Values estimated by a neural network for real and hypothetical materials (not first-principles results):

Calculations on the Al0.5625In0.4375As/Al0.125In0.875As heterojunction, (001) orientation, at the in-plane lattice constant of AlSb with ML-HSE06+SOC (remark: this method failed a lab check) yield an electron barrier from the first layer into the second of -0.51 eV.
With ML-HSE06+SOC, we obtain for the In0.5625Al0.375Ga0.0625As/In0.625Ga0.375As0.8125Sb0.1875 heterojunction, (110) orientation, at the in-plane lattice constant of ZnSe0.75Te0.25 (remark: this method failed a lab check) an electron barrier from the first layer into the second of -0.34 eV.
With ML-HSE06+SOC, we obtain for In0.375Ga0.625As0.5Sb0.5/Al0.0625Ga0.9375As0.3125Sb0.6875 on In0.125Al0.875Sb(001) (remark: this method failed a lab check) an electron barrier from the first layer into the second of 0.22 eV.
Calculations on the Ga0.4375Al0.5625As/AlAs heterojunction, (001) orientation, at the in-plane lattice constant of In0.275Al0.725As with ML-HSE06+SOC (remark: this method failed a lab check) yield an electron barrier from the first layer into the second of -0.20 eV.
With ML-HSE06+SOC, we obtain for the InAs/Al0.0625Ga0.9375As0.75P0.25 heterojunction, (001) orientation, at the in-plane lattice constant of AlAs (remark: this method failed a lab check) an electron barrier from the first layer into the second of 0.74 eV.
Calculations on the ZnTe0.75S0.25/Cd0.3125Mg0.6875S0.625Se0.375 heterojunction, (001) orientation, at the in-plane lattice constant of InP with ML-HSE06+SOC (remark: this method failed a lab check) yield an electron barrier from the first layer into the second of -0.32 eV.
Calculations on the In0.0625Al0.125Ga0.8125N/ZnO heterojunction, (10−10) orientation, at the in-plane lattice constant of GaN with ML-HSE06+SOC (remark: this method failed a lab check) yield an electron barrier from the first layer into the second of -0.33 eV.
With ML-HSE06+SOC, we obtain for the Ga0.1875In0.8125As/In0.75Al0.25As0.5P0.5 heterojunction, (001) orientation, at the in-plane lattice constant of InP (remark: this method failed a lab check) an electron barrier from the first layer into the second of 0.54 eV.
With ML-HSE06+SOC, we obtain for the MgSe/Mg0.0625Zn0.9375Se heterojunction, (110) orientation, at the in-plane lattice constant of GaAs (remark: this method failed a lab check) an electron barrier from the first layer into the second of -0.38 eV.
Calculations on In0.5625Al0.125Ga0.3125As/Si on Si0.75Ge0.25(001) with ML-HSE06+SOC (remark: this method failed a lab check) yield an electron barrier from the first layer into the second of -0.18 eV.
With ML-HSE06+SOC, we obtain for InAs/In0.75Al0.25As0.5Sb0.5 on GaSb(001) (remark: this method failed a lab check) an electron barrier from the first layer into the second of 0.60 eV.
With ML-HSE06+SOC, we obtain for the Cd0.25Mg0.75S0.625Se0.375/Al0.125Ga0.875As0.5625P0.4375 heterojunction, (001) orientation, at the in-plane lattice constant of GaAs (remark: this method failed a lab check) an electron barrier from the first layer into the second of 0.18 eV.
With ML-HSE06+SOC, we obtain for the In0.25Al0.625Ga0.125N/Ga0.5625Al0.4375N heterojunction, (0001) orientation, at the in-plane lattice constant of GaN (remark: this method failed a lab check) an electron barrier from the first layer into the second of 0.54 eV.
Calculations on GaAs/Zn0.3125Cd0.6875Se on GaAs(110) with ML-HSE06+SOC (remark: this method failed a lab check) yield an electron barrier from the first layer into the second of -0.38 eV.
Calculations on the Ga0.6875In0.3125P/Cd0.25Mg0.75S0.75Se0.25 heterojunction, (001) orientation, at the in-plane lattice constant of Al0.75Ga0.25P with ML-HSE06+SOC (remark: this method failed a lab check) yield an electron barrier from the first layer into the second of -0.22 eV.
With ML-HSE06+SOC, we obtain for the CdTe0.6875Se0.3125/Hg0.3125Zn0.5625Cd0.125Te heterojunction, (001) orientation, at the in-plane lattice constant of CdTe (remark: this method failed a lab check) an electron barrier from the first layer into the second of 0.07 eV.